| Formula | Symmetry | Theory | me* [m_0] |
|---|---|---|---|
| La2SeS2 | No. 166 | ML-r2SCAN+rVV10 | 0.86 |
| Sr3Pu3Cr2GeO14 | P-1 | ML-r2SCAN+U | 9.5 |
| Cs3Hg2Cl7 | No. 139 | ML-r2SCAN+rVV10 | 0.39 |
| EuAl2P2O7 | No. 155 | ML-r2SCAN meta-GGA | 1.07 |
| Sr2Ca5Co2Se2O16 | P21/c | ML-r2SCAN meta-GGA | 3.6 |
| Ac3NpO7 | No. 63 | ML-r2SCAN+U | 14.9 |
| Rb2Ge2SbTe2I5F2 | No. 139 | ML-r2SCAN+rVV10 | 0.167 |
| C11H9N5O | No. 4 | ML-r2SCAN+rVV10 | 6.6 |
| Cs2MoBr4Cl2 | No. 156 | ML-r2SCAN+U+rVV10 | 4.0 |
| C12H12Cl6N6Re | No. 2 | ML-r2SCAN+rVV10 | 11.5 |
| CsNdNb2O7 | No. 123 | ML-r2SCAN meta-GGA | 0.51 |
| C18H17N3 | No. 2 | ML-r2SCAN+rVV10 | 6.0 |
| Ga3Ca2USe6 | No. 12 | ML-r2SCAN+rVV10 | 5.9 |
| BiPS4 | R-3m | ML-r2SCAN+rVV10 | 0.43 |
| O5H22B11NSn | No. 2 | ML-r2SCAN+rVV10 | 5.0 |
| RbKUF6 | No. 163 | ML-r2SCAN+U+rVV10 | 40 |